| crystal | space group | case | method | remark | ionization potential [eV] |
|---|---|---|---|---|---|
| Cs2ZrI6 | #225 | (331)-oriented surface, from the bulk band edges | ML-HSE06 | - | 6.34 |
| SrPtS3 | #62 | (100)-oriented surface, from the bulk band edges | ML-r2SCAN | - | 5.66 |
| MgZrN2 | Pnma | (102) surface, from the bulk band edges | ML-r2SCAN | - | 4.17 |
| Sr3GeO5 | P4/ncc | (112) surface, from the bulk band edges | ML-HSE06 | - | 3.69 |
| In4AlP5 | I-4 | (100) surface, from the bulk band edges | ML-HSE06 | - | 5.68 |
| SbOCl | #62 | (001)-oriented surface, from the bulk band edges | ML-HSE06 | - | 6.98 |
| Tb2Ge2O7 | #2 | (001)-oriented surface, from the bulk band edges | ML-r2SCAN | 4f levels left out | 6.89 |
| Mg2ZnO3 | P21/m | (010) surface, from the bulk band edges | ML-HSE06 | - | 5.99 |
| LiTa3O8 | #63 | (100)-oriented surface, from the bulk band edges | ML-HSE06 | - | 8.63 |
| Rb2NpBr5 | #62 | (210)-oriented surface, from the bulk band edges | ML-HSE06 | - | 6.10 |
| beta-Na2PO3F | - | (102)-oriented surface, from the bulk band edges | ML-HSE06 | - | 7.39 |
| Ga2AlAsTe3 | Pc | (010) surface, from the bulk band edges | ML-r2SCAN | - | 4.98 |
| Ba2CuTeO6 | #166 | (10-11)-oriented surface, from the bulk band edges | ML-r2SCAN | - | 4.50 |
| sulvanite-type Cu3TaTe4 | - | (110)-oriented surface, from the bulk band edges | ML-HSE06 | - | 4.82 |
| CoCl2 | #136 | (110)-oriented surface, from the bulk band edges | ML-r2SCAN+U | - | 7.77 |
| Sr3FeScO6 | #15 | (001)-oriented surface, from the bulk band edges | ML-HSE06 | - | 5.40 |
| Li2CaSnS4 | #121 | (101)-oriented surface, from the bulk band edges | ML-HSE06 | - | 5.90 |
| Ca2SnSiO4I2 | P-1 | (010) surface, from the bulk band edges | ML-HSE06 | - | 6.54 |
| SrCuGe2O6 | #15 | (110)-oriented surface, from the bulk band edges | ML-r2SCAN+U | - | 6.66 |
| RbO3 | #14 | (10-1)-oriented surface, from the bulk band edges | ML-r2SCAN | - | 5.15 |
| CuV(AlO4)2 | #12 | (100)-oriented surface, from the bulk band edges | ML-r2SCAN+U | - | 7.94 |
| CaZn3S4 | #215 | (110)-oriented surface, from the bulk band edges | ML-r2SCAN+rVV10 | - | 5.85 |
| SrCu4Te8S6 | #4 | (101)-oriented surface, from the bulk band edges | ML-HSE06 | - | 5.42 |
| ordered BaIn1.5Ga1.5CuO8 | #12 | (101)-oriented surface, from the bulk band edges | ML-r2SCAN+U | - | 6.02 |
| InWO4 | P21/c | (100) surface, from the bulk band edges | ML-HSE06 | - | 5.96 |
| LaSb3O9 | #63 | (132)-oriented surface, from the bulk band edges | ML-HSE06 | - | 8.32 |
| Ba4Ti3O10 | #139 | (301)-oriented surface, from the bulk band edges | ML-HSE06 | - | 6.07 |
| Hg2TeO2Br2 | #12 | (110)-oriented surface, from the bulk band edges | ML-r2SCAN+rVV10 | - | 6.49 |
| ordered Cs0.5K0.5Se | #59 | (011)-oriented surface, from the bulk band edges | ML-HSE06 | - | 3.76 |
| Y2Se3 | #70 | (010)-oriented surface, from the bulk band edges | ML-r2SCAN | - | 5.51 |
| C24H26Ca2S4O10 | #2 | (-111)-oriented surface, from the bulk band edges | ML-r2SCAN+rVV10 | - | 5.54 |
| Ba2IBrF2 | #99 | (001)-oriented surface, from the bulk band edges | ML-HSE06 | - | 7.60 |